# A fitted model's guesses for materials that may not exist (not first-principles results)

[ML-r2SCAN+rVV10] NaSrTe2 in C2/c, neutral Sr vacancy, Sr-rich: ΔEf = 6.02 eV
[ML-r2SCAN with HSE06 band edges] MnCu2GeSe2S2 in C2, interstitial hydrogen (H_i) (remark: further charges may be stable): (0/−) acceptor level above the valence band = 1.06 eV
[ML-r2SCAN with HSE06 band edges] BiTeF in P4/nmm, fluorine vacancy (V_F) (remark: further charges may be stable): (0/−) acceptor level above the valence band = 1.09 eV
[ML-HSE06, on the structure from r2SCAN] VS2F in P6_3/m: high-frequency dielectric constant (HSE06) = 6.61
[ML-r2SCAN] Cs6NbGaMo2O12 in I-42m: E_form = -2.18 eV atom⁻¹
[ML-r2SCAN with HSE06 band edges] MgO, magnesium-site aluminum (Al_Mg) (remark: further charges may be stable): (+/0) donor level above the valence band = 6.52 eV
[ML-r2SCAN] Zn3RaO4 in P2/c: εs = 15.1
[ML-r2SCAN+rVV10] a-(Al2O3)0.767(K2O)0.175(TiO2)0.058 (remark: a learned potential made the glass): Young's modulus of elasticity = 96 GPa
[ML-r2SCAN+rVV10] Sb in R-3m, isolated Co impurity: enthalpy of dissolution of the solute from its elemental form = 1.56 eV
[ML-r2SCAN+D3] amorphous As32Ga15Ge11Se32S10 (remark: a learned potential made the glass): estimated Eg excluding tail states = 1.58 eV
[ML-r2SCAN] Pt3Ni2O8 in C2/m, (112) face: γ_surf = 1.36 J/m2
[ML-r2SCAN+rVV10] F-43m CdTe(110) on F-43m TiNiSn(110) (remark: this method failed a lab check): interface separation energy = 1.86 J/m2